Approximate values from a learned model (not calculations).

the junction between ZnSe and AlGaAs (Al content 50%) (substrate: GaAs(001)) was studied in ML-HSE06 with spin–orbit coupling (remark: this method failed a lab check), where its hole barrier from the first layer into the second equals -0.68 eV.

the junction between MgZnO (Mg content 25%) and Mg₀.₀₆₂₅Cd₀.₀₆₂₅Zn₀.₈₇₅O (substrate: GaN(101̄0)) was studied in ML-HSE06 with spin–orbit coupling (remark: this method failed a lab check), where its hole barrier from the first layer into the second equals -0.20 eV.